Surrogate-model predictions

compound	method	ideal work of separation (W_sep) [J/m²]
CaMg₂N₂ (0001) on a hexagonal GaN (0001)B substrate	estimated r²SCAN+rVV10	2.49